Surrogate-model predictions

Ti₂AlN(0001)/Er(0001) interface / surrogate r2SCAN+rVV10 / W_sep: 3.31 J m⁻²
Nb₃Al₂C(100)/BaS₃(001) interface / surrogate r2SCAN+rVV10 (remark: this method failed a lab check: work of separation) / W_sep: 3.01 J m⁻²
Ta₃B₂(110)/TiGe₂(001) interface / surrogate r2SCAN+rVV10 / W_sep: 4.29 J m⁻²
Fe(111)/YSi(111) interface / surrogate r2SCAN+rVV10 / W_sep: 3.13 J m⁻²
δ-NbN(100)/AlTi₄N₃(0001) interface / surrogate r2SCAN+rVV10 / W_sep: 3.99 J m⁻²
AgScO₂(011̄2)/SbI₃(101̄1) interface / surrogate r2SCAN+rVV10 / W_sep: 0.35 J m⁻²
Cr₃C₂(001)/TaB(111) interface / surrogate r2SCAN+rVV10 / W_sep: 4.95 J m⁻²
Hf(0001)/Na(110) interface / surrogate r2SCAN+rVV10 / W_sep: 1.28 J m⁻²
NiGe(001)/Si₃Ge(110) [diamond structure (100)] interface / surrogate r2SCAN+rVV10 (remark: this method failed a lab check: work of separation) / W_sep: 2.6 J m⁻²
fcc Co(100)/ZnSb(010) interface / surrogate r2SCAN+rVV10 (remark: this method failed a lab check: work of separation) / W_sep: 2.29 J m⁻²
ZnTe(110)/KPrO₂(101̄4) interface / surrogate r2SCAN+rVV10 / W_sep: 0.44 J m⁻²
NdCd(111)/TiIr₃(111) interface / surrogate r2SCAN+rVV10 / W_sep: 3.69 J m⁻²
AlB2-type YSi₂(101̄1)/ZrSi₂(001) interface / surrogate r2SCAN+rVV10 / W_sep: 1.87 J m⁻²
I4/mmm Mn2Au(001) on Pm-3m SrTiO3(110) / surrogate r2SCAN+rVV10 (remark: this method failed a lab check: work of separation) / W_sep: 1.7 J m⁻²
BaSiO₃(001)/SrAgP(101̄0) interface / surrogate r2SCAN+rVV10 / W_sep: 0.58 J m⁻²
Ir₃Si₄(100)/Ta₂B(001) interface / surrogate r2SCAN+rVV10 / W_sep: 4.33 J m⁻²
YbSi₂(112̄0)/CaBr₂(100) interface / surrogate r2SCAN+rVV10 (remark: this method failed a lab check: work of separation) / W_sep: 0.51 J m⁻²
SrRuO₃(010)/ZnAl₂O₄(110) interface / surrogate r2SCAN+rVV10 (remark: this method failed a lab check: work of separation) / W_sep: 1.58 J m⁻²
Ba₂ZnAs₂(010)/MgWO₄(010) interface / surrogate r2SCAN+rVV10 / W_sep: 0.89 J m⁻²
Ba₂Bi₂O₅(100)/GeSe(100) interface / surrogate r2SCAN+rVV10 / W_sep: 0.54 J m⁻²
Mo₂C(111)/hexagonal NbN(101̄1) interface / surrogate r2SCAN+rVV10 / W_sep: 4.3 J m⁻²
Pm-3m NbIr3(100) on Fm-3m TaN(100) / surrogate r2SCAN+rVV10 / W_sep: 4.41 J m⁻²
TaN(112̄0) (P6̄m2)/CaH₂(100) interface / surrogate r2SCAN+rVV10 (remark: this method failed a lab check: work of separation) / W_sep: 2.28 J m⁻²
Li₃Sb(100)/SrO(100) interface / surrogate r2SCAN+rVV10 / W_sep: 0.96 J m⁻²
Al(111)/CuCl(111)A interface / surrogate r2SCAN+rVV10 (remark: this method failed a lab check: work of separation) / W_sep: 0.46 J m⁻²
Pm-3m NiAl(110) on Pnma SrRuO3(100) / surrogate r2SCAN+rVV10 / W_sep: 2.35 J m⁻²
Im-3m Fe(100) on Fm-3m TbAs(100) / surrogate r2SCAN+rVV10 / W_sep: 2.83 J m⁻²
LiZn(110)/Al(111) interface / surrogate r2SCAN+rVV10 / W_sep: 1.8 J m⁻²
TaGe₂(101̄0)/Ca₃BiN(110) interface / surrogate r2SCAN+rVV10 (remark: this method failed a lab check: work of separation) / W_sep: 2.42 J m⁻²
YbIn(100)/Nb₂C(011) interface / surrogate r2SCAN+rVV10 / W_sep: 2.37 J m⁻²
Sr(101̄0)/Pd₂B(110) interface / surrogate r2SCAN+rVV10 / W_sep: 2.47 J m⁻²
Pd(001)–Y-terminated YB₂(112̄1) (aluminium diboride structure) interface / surrogate r2SCAN+rVV10 (remark: this method has passed no lab check, and failed one on pairs that react) / W_sep: 3.67 J m⁻²